Within ML-DFT (r2SCAN), SnGaPr (P6_3/mmc) is found to have a resistivity times mean free path of 68 ×10⁻¹⁶ Ω m².
Within ML-DFT (r2SCAN), Zr2ScInNi5P4Pd2 (Pm) is found to have an interband ε2 (1 eV) of 28.
Within ML-DFT (r2SCAN), Zn2Ba3Si4 (C2/m) is found to have a states at Fermi level of 0.31 per eV per atom.
FrClO4 (Pnma) was studied in ML-DFT (r2SCAN), where its strongest infrared line equals 1096 cm-1.
Within ML-r2SCAN+rVV10 with HSE06 band edges, CaNb2O6(100) (Pbcn)/Ag2BaGeS4(100) (I-42m) is found to have a conduction offset (film less substrate) of 2.2 eV.
CrRbFe2I8 (C2/m) was studied in ML-r2SCAN+U+rVV10 shifted to the HSE06 gap, where its Abbe number equals 7.
CoCaLiF6 (P-31c) (for T = 300 K) was studied in ML-DFT (r2SCAN), where its heat capacity weighted anharmonic linewidth percent of frequency equals 3.7.
Hf3RuZn2 (P4/mmm) was studied in ML-DFT (r2SCAN), where its mean sound speed equals 2.7 km/s.